Machine-learning estimates, not calculations

Q: What does ML-predicted HSE06 give for sulfur in place of one carbon atom paired with a Cr_i interstitial in 4H-SiC [P63mc] (remark: shallow levels aren't counted)?
A: The charge transition level (+3/+2) below the conduction band minimum is 2.13 eV.

Q: What does ML-HSE06 give for one Cr atom in place of a host Si atom and Pd occupying one Si site side by side in diamond cubic Si [Fd-3m] (remark: shallow levels aren't counted)?
A: The depth of the +1/0 level below the CBM is 0.65 eV.

Task: estimate the ML-predicted HSE06 result for the nearest-neighbour configuration of W occupying one Hf site and substitutional I on the O site in Hf0.5Zr0.5O2 in hafnia's polar orthorhombic form, with Hf and Zr in alternate (001) planes (remark: shallow levels aren't counted).
Answer: transition level below conduction band (+3/+2) 2.69 eV

Task: estimate the estimated HSE06 result for As on the O sublattice immediately neighbouring the F_i defect in wurtzite ZnO [P63mc] (remark: shallow levels aren't counted).
Answer: ε(0/-1) measured down from the conduction band edge 0.64 eV

Q: What does ML-predicted HSE06 give for a complex of H at an interstitial site and a single B atom replacing C at nearest-neighbour separation in diamond (remark: shallow levels aren't counted)?
A: The charge transition level (0/-1) below the conduction band minimum is 1.48 eV.

Task: estimate the ML-HSE06 result for the nearest-neighbour configuration of Sc occupying one Hf site and B substituting for Si in hafnon, HfSiO4 (remark: shallow levels aren't counted).
Answer: charge transition level (0/-1) below the conduction band minimum 5.88 eV

Q: What does ML-HSE06 give for a nearest-neighbor pair of an extra, interstitial chlorine atom and rhenium substituting for aluminum in θ-Al2O3 (remark: shallow levels aren't counted)?
A: The depth of the -1/-2 level below the CBM is 0.44 eV.

Q: What does surrogate HSE06 give for the Na-on-Hf substitution adjacent to Mg on the Hf sublattice in monoclinic HfO2 (remark: shallow levels aren't counted)?
A: The -3/-5 level below the conduction band minimum is 3.23 eV.

Task: estimate the ML-estimated HSE06 result for an interstitial Fe atom next to the O_P substitutional defect in zinc-blende InP (remark: shallow levels aren't counted).
Answer: +1/0 level below the conduction band minimum 0.34 eV

Q: What does ML-predicted HSE06 give for the Ta_Be-Zr_Be pair in alpha-BeO (remark: shallow levels aren't counted)?
A: The energy of the +1/0 transition below the conduction band bottom is 2.78 eV.

Task: estimate the ML-estimated HSE06 result for F at an O site next to a Si atom occupying an O site in bixbyite In2O3 (remark: shallow levels aren't counted).
Answer: CBM-referenced depth of ε(+7/+5) 1.59 eV

Task: estimate the surrogate HSE06 result for Sn on Ga's site next to a vacancy of Sb in zinc-blende GaSb (remark: shallow levels aren't counted).
Answer: +2/0 thermodynamic level below the CBM 0.57 eV

Q: What does estimated HSE06 give for a complex of arsenic at a zirconium site and a magnesium atom occupying a silicon site in zircon (ZrSiO4) (remark: shallow levels aren't counted)?
A: The +1/0 level below the conduction band minimum is 5.21 eV.

Q: What does ML-estimated HSE06 give for the F_N substitutional defect as a nearest neighbour of the Sc_B substitutional defect in h-BN [P63/mmc] (remark: shallow levels aren't counted)?
A: The transition level below conduction band (0/-1) is 0.83 eV.

Task: estimate the surrogate HSE06 result for Re on Sn's site next to a vacancy of O in rutile SnO2 (remark: shallow levels aren't counted).
Answer: +2/+1 thermodynamic level below the CBM 0.45 eV

Q: What does ML-HSE06 give for the O interstitial and a single Mn atom replacing Y side by side in cubic Y2O3 [Ia-3] (remark: shallow levels aren't counted)?
A: The -2/-3 level below the conduction band minimum is 2.29 eV.